Machine-learning estimates, not calculations

1. cubic CdTe, As on Te's site next to interstitial Mn: estimated HSE06 binding energy at E_F = the conduction band's bottom 0.43 eV